Estimates for ideal, clean interfaces

Calculations on P63/mmc Zr(0001) on P4/mmm MnPt(101) with ML-estimated r2SCAN+rVV10 yield a work of separation W<sub>sep</sub> of 4.07 J m⁻².

With ML-estimated r2SCAN+rVV10, we obtain for BaSrTi<sub>2</sub>O<sub>6</sub>(110) [perovskite (100)] covered by SrNbO<sub>3</sub>(101) (remark: this method failed a lab check: work of separation) a work of separation W<sub>sep</sub> of 3.31 J m⁻².